Output of a DFT surrogate

* Ni₂TiSc [P2₁/m]: ML-DFT (r2SCAN) resistivity–mean free path product along the worst axis 22.6 ×10⁻¹⁶ Ω m²
* Sr2BaPb8Al [R-3m]: ML-DFT (r2SCAN) resistivity–mean free path product along the worst axis 29.8 ×10⁻¹⁶ Ω m²
* Sr2Mg2CuSn2B15 [P1]: ML-DFT (r2SCAN) resistivity–mean free path product along the worst axis 98 ×10⁻¹⁶ Ω m²
* Sn₂PdFeY [I-4m2]: ML-DFT (r2SCAN) resistivity–mean free path product along the worst axis 36.3 ×10⁻¹⁶ Ω m²